Rough figures, taken from calculations and perturbed at random.

With exchange and correlation described by approximate HSE06 with spin–orbit coupling, the segregation energy ΔE_seg vs. bulk for Al for Si in plane 1 (site 5, with 1 Ti and 4 Si as neighbours) at a contact of amorphous Ti0.50Si0.50 on Si, wide sample 6 is -1.43 eV.
The approximate r2SCAN meta-GGA value of the E_b (solute–vacancy, positive = attractive) for Pd migration by the vacancy mechanism in W (Im-3m, bcc, on W's site, paired with a vacancy of W) is 0.6 eV.
Property: metastable E(0/−1) - E_VBM; system: an O–S defect pair (O_i–S_O) in baddeleyite-type HfO2 (remark: S_O–O_i(0) has rearranged away from the named sites); approximate HSE06 hybrid DFT value: 3.7 eV.
The approximate r²SCAN+rVV10 functional places the work of separation W_sep for tetragonal Hf2Si(211) on top of cubic GaN(110) (remark: this method failed a lab check: work of separation) at 2.18 J m⁻².
